# Neural-network predictions for known or invented materials

When a (101)-oriented YbGa2Si2 surface [I4/mmm, #139] is calculated with ML-r2SCAN, the work function is 3.25 eV. When a (210)-oriented Au5Sn2 surface [Pnma, #62] is calculated with ML-r2SCAN, the work function is 4.64 eV. When a (101)-oriented Nb3Cu2Pb2 surface [I4/mmm, #139] is calculated with ML-r2SCAN, the work function is 4.08 eV. We ran ML-r2SCAN on the (012) surface of Sc6Zn3Al [P21/m] and found that its work function is 3.57 eV.